Approximate values: calculated results with some random noise added.

Approximate r2SCAN+rVV10 with HSE06 band edges | the I4/mmm Tb2O2Te (101)/R-3m Al4C3 (0001) interface (remark: 4f levels left out) | valence band lineup (Tb2O2Te measured from Al4C3) | about 0.3 eV
At the approximate HSE06 level, the transition level ε(+3/+2) measured down from the CBM for Ti at the Mg position next to B at the Mg position in magnesia (remark: B_Mg–Ti_Mg can rearrange into a lower defect) is 3.53 eV.
Within approximate HSE06, the migration energy for two-dimensional diffusion in the (0 0 1) plane for interstitial Sn diffusion in As2GaIn (P-4m2, ordered zinc-blende, doubly positive) (remark: In r2SCAN a form with the displaced host atom further from the guest, or the host further rearranged, lies up to 0.1 eV below the lowest compact form) comes to 0.7 eV.
With exchange and correlation described by approximate r2SCAN, the ΔE_seg (bulk Si → interface) for N replacing Ge or Si at the interface between Si0.5Ge0.5 and the Si(111) substrate (impurity sheet density 1.95×10¹⁴ cm⁻²) (remark: another sort of site lies lower; the alloy is an ordered stand-in) is -0.2 eV.
Here the transition level ε(+1/-1) measured from the VBM for H at an interstitial site in rhombohedral lanthanum aluminum oxide (R-3c) is given by approximate r2SCAN as 2.98 eV.
We consider a Σ = 5 (210) copper grain boundary with sulfur segregated to both interstitial void 1 and the spacious substitutional site, for which the approximate r2SCAN (VASP, on a learned potential's structure, mesh ang: 32) segregation energy per defect is -1.39 eV.
Turning to Ga migration by the interstitial mechanism in YOF (R-3m, rhombohedral, charge +3) (remark: In r2SCAN a form with the displaced host atom further from the guest, or the host further rearranged, lies up to 0.4 eV below the lowest compact form; In r2SCAN the search met a form with two or more host atoms on other elements' sites, 2.1 eV under the path's top), the approximate HSE06 migration energy for two-dimensional diffusion in the (0 0 1) plane amounts to about 2.3 eV.
System: vanadium solute in hcp Co at 850 K; functional: approximate r2SCAN; E_seg,min: -0.1 eV.
Applied to a bilayer with YOI on top of SnS (remark: this method failed a lab check: barrier for holes), approximate r2SCAN+rVV10 with HSE06 band edges gives the valence band lineup (SnS measured from YOI) as 1.47 eV.
Question: For Na on Sn's site next to Na on Sn's site in α-SnO (P4/nmm), what is the pair binding energy for neutral defects (energy cost of separating the pair) in approximate HSE06? Answer: about 0.1 eV.
